# Output of a DFT surrogate for real and hypothetical materials (not calculations)

When non-crystalline Ge₀.₅₆Si₀.₀₆Te₀.₂₄Se₀.₁₄ is calculated with an ML model of a learned potential, the density is 4.9 g/cm³.